Estimates, from a fitted model

# ML-estimated linear thermal expansivity [ppm/°C]; ML-estimated bulk modulus K [GPa]
Se0.3Te0.7O2 is 18 46.9
CsLuBi4P2O15 is 11 70
intermetallic Pt0.9Ir0.1 is 9 279
ZrRuO4 is 5.6 226
intermetallic HoIn0.8Gd0.2Cu2 is 16 85
ordered KBr0.75Cl0.25 is 39 16.1
intermetallic Yb2GdSn2 is 15 53
zinc cadmium bismuth selenide Zn0.8905Cd0.0989Bi0.0222Se0.9884 is 7.5 61
SnGeN2 is 7.4 111
HoOI is 17 41.4
Al1.044I0.0362Ni0.8678Rh0.048 is 13 148
samarium thulium sulfide SmTmS3 is 11 81
NiCoSiO4 is 10 160
intermetallic TiMn2Al is 14 115
Zn5P3O12.025F0.975H0.025 [P63/m] is 9 96
intermetallic YbSnGa is 17 54
Hf3InCN is 7.5 193
Na3YbAl4Si6O21 is 6.7 135
magnesium cobalt hydride Mg2CoH6 is 20 71
Ni2WO4 [C2/c] is 9 183
vanadium cobalt oxide VCo3O7 is 7.7 123
Cr1.85Fe0.15SnO4 is 6.3 126
GaMnAs3O10 is 7.0 68
thallium indium sulfide Tl5In3S11 is 15 26.3
Er2C2O7 is 10 124
Ag6F3HO7P2 is 17 62
Zn2CO4 is 10 101
calcium gadolinium niobium selenide Ca2GdNbSe6 is 15 57
zirconium copper oxide Zr4Cu2O is 10 144
Ge2PbI2Cl8 is 25 12.5
calcium hafnium nickel nitride Ca14Hf2Ni3N14 is 13 95
MnNi2GeO6 is 9 195